* orthorhombic Sc4NS2(1 0 0) slab [Cmmm]: ML-DFT-r2SCAN E_vac − E_F 2.94 eV
* monoclinic Ca6Ti3Zn2Ga21Ni3 [Pm]: ML-DFT-r2SCAN modulus of elasticity in shear 50 GPa
* hexagonal barium lanthanum antimonide Ba3La2Sb4 [P63/mcm]: ML-DFT-HSE06 predicted bandgap energy 0.23 eV
* amorphous GaNbO4 on GaSb: ML-r2SCAN with hybrid band edges (remark: a learned potential made the glass; this method failed a lab check) electron barrier height 1.06 eV
* triclinic RaSrBiPO6 [P-1]: ML-DFT-r2SCAN bulk modulus B 69 GPa
* Cu2ZnGeS4 [Pmn21], Al on Ge's site: ML-DFT-HSE06 (remark: further charges may be stable) acceptor ionization energy (0/-) 0.08 eV
* I4/mmm In(110) on Cmce Bi2TeO6(010): ML-r2SCAN+rVV10 with HSE06 band edges (remark: this method failed a lab check) electron Schottky barrier 0.29 eV
* hexagonal V4SnC2S [P-6m2]: ML-DFT-r2SCAN plasma frequency ω_p 3.75 eV
* Zr3Cr3Ag3S4O8 [P-1]: ML-DFT-r2SCAN effective mass of a hole (m*_h) 1.60 m_e
* In(SeO3)F [Pbca]: ML-r2SCAN+rVV10 electron effective mass m* 0.85 m_e
* K4Cu3F10 [I4/mmm]: ML-DFT-r2SCAN plasma frequency ω_p 1.70 eV
* glassy (SiO2)0.675(Nb2O5)0.25(TiO2)0.075: ML-DFT-r2SCAN (remark: a learned potential made the glass) dielectric constant κ (static) 8.7
* tetragonal calcium beryllium telluride CaBe3Te4 [I-42m]: ML-DFT-HSE06 predicted bandgap energy 2.43 eV
* amorphous Ge36As11Se53: ML-DFT-HSE06 (remark: a learned potential made the glass) predicted electronic band gap ignoring tail states 1.95 eV
* tetragonal LaPb6 intermetallic [P4/mmm], (1 1 2) facet: ML-DFT-r2SCAN E_vac − E_F 3.68 eV
* monoclinic strontium potassium telluride Sr5KTe6 [C2/m]: ML-DFT-HSE06 predicted bandgap energy 0.00 eV